These notes report only estimates from a machine-learned model of what the named methods would give, not calculations or measurements. Some random noise has been added.

The segregation energy per atom (most stable interface position minus a position inside the semiconductor) obtained with ML-predicted DFT-r2SCAN for Na at an interstitial site at the In/Ge(111) interface (remark: an idealized interface) is about -0.88 eV.
If ML-predicted DFT-r2SCAN is used for an interstitial Sc atom where V$_3$Ge (relaxed from COD 1538974) meets Ge(110) (remark: an idealized interface), the resulting interfacial segregation energy is -2.4 eV.
ML-predicted DFT-r2SCAN best-site segregation energy (interface minus semiconductor interior) for Cu$_3$Se$_2$ (relaxed from COD 9009856) on Si(110) with an interstitial Au atom at the interface (remark: an idealized interface): about -2.6 eV.
Property: best-site segregation energy; system: Zn on a host lattice site at the buried interface of Mg-covered Si(001) (remark: an idealized interface); ML-predicted DFT-r2SCAN value: -2.1 eV.
For a system consisting of the Ca$_5$Si$_3$ (relaxed from COD 1525743)/Ge(001) heterointerface hosting substitutional Te (remark: an idealized interface), the ML-predicted DFT-r2SCAN interfacial segregation energy is -2.5 eV.
The ML-predicted DFT-r2SCAN segregation energy (best interface site versus semiconductor bulk, negative values favour pile-up) for an extra F atom between lattice sites sitting between the Hf$_5$Si$_3$ film and the Ge(001) surface (remark: an idealized interface) is about -1.2 eV.
Here the best-site segregation energy for the Zn_i defect at the interface of Pd (fcc) on Si(001) (remark: an idealized interface) is given by ML-predicted DFT-r2SCAN as -2.8 eV.
Estimated segregation energy per atom (most stable interface position minus a position inside the semiconductor) for a single Mo interstitial at the boundary between Si(111) and a film of VGe$_2$ (remark: an idealized interface) (ML-predicted DFT-r2SCAN): -2.80 eV.
The ML-predicted DFT-r2SCAN number for the segregation energy (dopant energy at the best interface site minus that inside the semiconductor) of interstitial Ag at the boundary between SiGe(001) and a film of amorphous Ti$_{0.8}$B$_{0.2}$O$_{1.63}$N$_{0.18}$ (remark: an idealized interface; a learned potential made the glass) is -2.2 eV.
When one Ge atom in place of a host Si atom sitting between the CaAl$_2$ (relaxed from COD 1010450) film and the Si(001) surface (remark: an idealized interface) is treated with ML-predicted DFT-r2SCAN, the interfacial segregation energy (energy at the preferred interface site, taking the semiconductor interior as zero) is -0.35 eV.
The table lists the ML-predicted DFT-r2SCAN segregation energy (final minus initial energy as the dopant leaves the semiconductor interior for the best interface site) for ZrGe$_2$ on SiGe(001) with C at an interstitial site at the interface (remark: an idealized interface) as -2.0 eV.
Entry for N at an interstitial site at the interface between amorphous Hf$_{0.9}$Si$_{0.1}$O$_{1.45}$N$_{0.36}$ and SiGe(001) (remark: an idealized interface; a learned potential made the glass): ML-predicted DFT-r2SCAN segregation energy (best interface site versus semiconductor bulk, negative values favour pile-up) = -1.9 eV.
